Machine-learning estimates, not calculations

We ran ML-estimated r2SCAN+rVV10 on the rhombohedral NiS(11-20)/trigonal HfS$_{2}$(0001) interface (remark: this method failed a lab check: work of separation) and found that its work of separation is 0.29 J/m².
We ran ML-estimated r2SCAN+rVV10 on the orthorhombic V$_{2}$B$_{3}$(010)/orthorhombic Pd$_{3}$B(110) interface and found that its work of separation is 3.96 J/m².
When the hexagonal AlN(11-20)/trigonal GaPO$_{4}$(10-10) interface is calculated with ML-estimated r2SCAN+rVV10, the work of separation is 1.43 J/m².
When the fcc Au(100)/cubic CoAl$_{2}$O$_{4}$(100) interface is calculated with ML-estimated r2SCAN+rVV10 (remark: this method failed a lab check: work of separation), the work of separation is 1.11 J/m².
When the cubic HfW$_{2}$(111)/cubic YIr$_{2}$(111) interface is calculated with ML-estimated r2SCAN+rVV10, the work of separation is 6.45 J/m².
When the trigonal SiTe$_{2}$(0001)/hexagonal Cr$_{2}$AlC(0001) interface is calculated with ML-estimated r2SCAN+rVV10, the work of separation is 2.99 J/m².
We ran ML-estimated r2SCAN+rVV10 on the hexagonal Ta$_{3}$AlC$_{2}$(0001)/wurtzite CuI(10-10) interface (remark: this method failed a lab check: work of separation) and found that its work of separation is 1.54 J/m².
When a Ga(010)/rock salt-structured TaC(110) stack is calculated with ML-estimated r2SCAN+rVV10 (remark: this method has passed no lab check, and failed one on pairs that react), the work of separation is 3.02 J/m².
We ran ML-estimated r2SCAN+rVV10 on the hexagonal Pt$_{2}$Ge(10-10)/orthorhombic Rb$_{2}$PtS$_{2}$(001) interface (remark: this method failed a lab check: work of separation) and found that its work of separation is 0.59 J/m².
We ran ML-estimated r2SCAN+rVV10 on the trigonal Ag$_{2}$F(01-11)/fcc Ag(110) interface and found that its work of separation is 1.56 J/m².
We ran ML-estimated r2SCAN+rVV10 on the tetragonal GeO$_{2}$(100)/tetragonal CaHCl(001) interface and found that its work of separation is 0.28 J/m².
When the β′-TaRu(101)/tetragonal SrMoO$_{4}$(101) interface is calculated with ML-estimated r2SCAN+rVV10 (remark: this method failed a lab check: work of separation), the work of separation is 1.07 J/m².
When the CaCu5-type YCo$_{5}$(11-21)/hexagonal LaZn$_{5}$(0001) interface is calculated with ML-estimated r2SCAN+rVV10, the work of separation is 3.25 J/m².
When the TaN(11-20) (P-62m)/hexagonal NbN(10-10) interface is calculated with ML-estimated r2SCAN+rVV10, the work of separation is 2.34 J/m².
We ran ML-estimated r2SCAN+rVV10 on the rhombohedral AlF$_{3}$(10-14)/orthorhombic ScAlN$_{2}$(010) [wurtzite (10-10)] interface and found that its work of separation is 2.49 J/m².
When the cubic CoGa(110)/orthorhombic Pt$_{3}$Ge$_{2}$(100) interface is calculated with ML-estimated r2SCAN+rVV10, the work of separation is 2.98 J/m².
We ran ML-estimated r2SCAN+rVV10 on the rhombohedral SbI$_{3}$(0001)/rhombohedral TlSbTe$_{2}$(0001) interface and found that its work of separation is 0.24 J/m².
When the tetragonal Ta$_{2}$Si(101)/rhombohedral CuGaO$_{2}$(01-12) interface is calculated with ML-estimated r2SCAN+rVV10 (remark: this method failed a lab check: work of separation), the work of separation is 1.71 J/m².
We ran ML-estimated r2SCAN+rVV10 on the hexagonal Pt$_{2}$Ge(11-21)/tetragonal Ta$_{5}$Si$_{3}$(110) interface and found that its work of separation is 4.44 J/m².
We ran ML-estimated r2SCAN+rVV10 on the half-Heusler YPtSb(110)/cubic Cu$_{3}$TaS$_{4}$(110) interface and found that its work of separation is 1.16 J/m².
We ran ML-estimated r2SCAN+rVV10 on I4/mmm ZrH2(112) on Pnnm Pd2B(101) and found that its work of separation is 3.09 J/m².
We ran ML-estimated r2SCAN+rVV10 on the hexagonal Ru(0001)/hcp Lu(10-10) interface and found that its work of separation is 4.27 J/m².
We ran ML-estimated r2SCAN+rVV10 on R-3m PdCoO2(01-12) on Pm-3m NbRh3(111) and found that its work of separation is 2.92 J/m².
When the zinc-blende AlSb(110)/rhombohedral NiBr$_{2}$(0001) interface is calculated with ML-estimated r2SCAN+rVV10, the work of separation is 0.24 J/m².
We ran ML-estimated r2SCAN+rVV10 on the MAX-phase Ti$_{2}$AlN(0001)/rhombohedral InF$_{3}$(10-14) interface (remark: this method failed a lab check: work of separation) and found that its work of separation is 3.96 J/m².
We ran ML-estimated r2SCAN+rVV10 on the orthorhombic BaH$_{2}$(001)/cubic Ge(111) interface and found that its work of separation is 1.34 J/m².
We ran ML-estimated r2SCAN+rVV10 on the Heusler Co$_{2}$FeSi(111)/hexagonal Ni$_{3}$N(0001) interface and found that its work of separation is 4.62 J/m².
When the MAX-phase Zr$_{2}$InN(0001)/hexagonal Zr$_{5}$Al$_{3}$C(0001) interface is calculated with ML-estimated r2SCAN+rVV10, the work of separation is 3.51 J/m².
We ran ML-estimated r2SCAN+rVV10 on the trigonal CaSb$_{2}$O$_{6}$(10-11)/trigonal Sm$_{2}$O$_{2}$S(0001) interface and found that its work of separation is 1.64 J/m².
When the cubic PtSn$_{2}$(111)/D0a TaNi$_{3}$(100) interface is calculated with ML-estimated r2SCAN+rVV10, the work of separation is 2.46 J/m².
When the tetragonal Sr$_{3}$Ti$_{2}$O$_{7}$(001)/defect chalcopyrite ZnIn$_{2}$Se$_{4}$(100) interface is calculated with ML-estimated r2SCAN+rVV10, the work of separation is 0.29 J/m².
We ran ML-estimated r2SCAN+rVV10 on the tetragonal MnIr(112)/cubic TbNiSb(110) interface (remark: this method failed a lab check: work of separation) and found that its work of separation is 3.1 J/m².